Approximate values from a learned model

Calculations on niobium oxyphosphate [#5] with ML-DFT (r2SCAN) yield an integrated IR intensity (strongest peak) of 2363 km/mol. With ML-DFT (r2SCAN), we obtain for Ag2ZnTiTe4 [I4/mmm] a mean longitudinal optical phonon energy of 17.1 meV. Calculations on Fe₄LaZn₅ [#123] with ML-DFT (r2SCAN) yield a R at λ = 450 nm of 53.4 %. Calculations on Mg₂AuZn₇ [#8] with ML-DFT (r2SCAN) yield a lightness (L*) of 89.0. Calculations on Sr4Cr2P6Rh21 [Im-3m] with ML-DFT (r2SCAN) yield a lowest of the three principal unscreened plasma energies of 2.44 eV. With ML-r2SCAN+rVV10, we obtain for Mn₂CrTe₄ [#74] a longitudinal acoustic velocity of 3.57 km/s. Calculations on PAs₂O₆ [#4] with ML-r2SCAN+U yield a net spin moment of 0.000 μB/atom. With ML-DFT (r2SCAN), we obtain for SnFe₁₄Al [#123] a degree of spin polarization of the current of 67 %.